{"formula": "SrCa₅Mg₆", "sg": "Cmmm", "xc": "ML-r²SCAN", "reflectance at 633 nm [%]": 58.6}
{"formula": "YGd₂As₃", "sg": "P3̄m1", "xc": "ML-r²SCAN", "transverse elastic wave velocity vt [km/s]": 2.84}
{"formula": "SrMg₅Au₂", "sg": "Immm", "xc": "ML-r²SCAN", "interband imaginary permittivity ε″ at 1.5 eV": 16.3}
{"formula": "tungsten diselenide (0001) grown on cesium lead fluoride (100)", "xc": "ML-r2SCAN+rVV10 with HSE06 band edges", "CBM of WSe₂ relative to CsPbF₃ [eV]": -1.75}
{"formula": "Sr2Eu2In2S", "sg": "I41/amd", "xc": "ML-r2SCAN+rVV10", "cohesive energy per atom [eV/atom]": 3.49}
{"formula": "PdAu₂Ge₆", "sg": "P3̄1m", "xc": "ML-r2SCAN+rVV10", "absorptance averaged over the solar spectrum in the opaque limit [%]": 28.1}
{"formula": "Sc11Ir4Ni9", "sg": "Cmmm", "xc": "ML-r²SCAN", "minimum Drude plasma frequency over polarization directions [eV]": 3.29}
{"formula": "Ta₃Sn₆Ge₂Te₃S₃", "sg": "Cm", "xc": "ML-r2SCAN+rVV10", "σ_abs/V for a small spherical nanoparticle in water at λ = 700–1350 nm [μm²/μm³]": 4.13}
{"formula": "PaCoBi", "sg": "Cm", "xc": "ML-r²SCAN", "reflectance at 650 nm [%]": 51.9}
{"formula": "Ta₂Nb₄Cd₆O₂₁", "sg": "P1̄", "xc": "ML-r²SCAN", "elastic stiffness C11 [GPa]": 253}
{"formula": "Mg₂Sb₂Te₅", "sg": "Ima2", "xc": "ML-r2SCAN with spin–orbit coupling", "VB spin-splitting coefficient α [eV Å]": 0.7834}
{"formula": "La₂Ni₃AlSn₄", "sg": "P4̄m2", "xc": "ML-r²SCAN", "imaginary part of the dielectric function at 633 nm": 17.2}
{"formula": "Y₃TaO₇(100) grown on CaPtO₃(110)", "xc": "ML-r2SCAN+rVV10 with HSE06 band edges", "CBM of Y₃TaO₇ relative to CaPtO₃ [eV]": 1.14}
{"formula": "InSnTaS₆", "sg": "P312", "xc": "ML-r²SCAN", "sub-gap reflectivity R": 0.244}
{"formula": "Rh₄Pt₄Sn", "sg": "I4/mmm", "xc": "ML-r²SCAN", "interband imaginary permittivity ε″ at 3 eV": 13.8}
{"formula": "MnCaGeO₆", "sg": "P4₂nm", "case": "300 K", "xc": "ML-r2SCAN+U", "median phonon lifetime (heat-carrying modes) [ps]": 5.9}